# ML estimates for possibly hypothetical materials (not calculations)

* Tb2Al2Ge3 in C2/m, (001) surface: ML-r2SCAN work function Φ 4.3 eV
* Ti in P63/mmc, dilute V solute: ML-r2SCAN solution energy relative to the elemental solute 0.5 eV
* sodium vanadium selenide Na3VSe4 in I-42d: ML-r2SCAN and r2SCAN+rVV10 high-frequency dielectric constant ε∞ 5.2
* Ta-V-Hg compound Ta2VHg in P4/nmm, (001)-oriented surface: ML-r2SCAN surface energy per unit area 0.7 J m-2